Surrogate-model predictions

Q: What does ML-estimated r²SCAN+rVV10 give for an orthorhombic Ta3N5(001)/rhombohedral RbDyO2(10-14) stack?
A: The work of separation is 1.54 J/m².

Q: What does ML-estimated r²SCAN+rVV10 give for Ga(010) on NbB(111) (CrB structure) (remark: this method has passed no lab check, and failed one on pairs that react)?
A: The work of separation is 2.92 J/m².

Q: What does ML-estimated r²SCAN+rVV10 give for a hexagonal SrPd5(10-10)/hexagonal SrAgP(10-10) stack (remark: this method failed a lab check: work of separation)?
A: The work of separation is 2.52 J/m².

Task: estimate the ML-estimated r²SCAN+rVV10 result for P-6m2 WN(0001) on P63/m Sr3GaN3(0001) (remark: this method failed a lab check: work of separation).
Answer: work of separation 3.35 J/m²

Q: What does ML-estimated r²SCAN+rVV10 give for a trigonal La2O3(01-11)/triclinic HfZrO4(001) [baddeleyite (001)] stack?
A: The work of separation is 1.95 J/m².

Q: What does ML-estimated r²SCAN+rVV10 give for R-3m Y2C(0001) on I41/amd WB(001)?
A: The work of separation is 3.59 J/m².

Q: What does ML-estimated r²SCAN+rVV10 give for a cubic BP(110)/palmierite-type Ba3V2O8(01-12) stack?
A: The work of separation is 0.93 J/m².

Task: estimate the ML-estimated r²SCAN+rVV10 result for a tetragonal TaP(001)/cubic BAs(110) stack (remark: this method failed a lab check: work of separation).
Answer: work of separation 3.87 J/m²

Task: estimate the ML-estimated r²SCAN+rVV10 result for a cubic C(111)/hexagonal Na3As(10-10) stack.
Answer: work of separation 0.9 J/m²

Task: estimate the ML-estimated r²SCAN+rVV10 result for a tetragonal Ta2Ni(110)/CaCu5-type YCo5(11-21) stack.
Answer: work of separation 4.71 J/m²

Q: What does ML-estimated r²SCAN+rVV10 give for a tetragonal Zr5Te4(110)/cubic LaRh2(100) stack?
A: The work of separation is 2.05 J/m².

Task: estimate the ML-estimated r²SCAN+rVV10 result for a cubic HfW2(100)/cubic Mo3Ge(100) stack.
Answer: work of separation 5.33 J/m²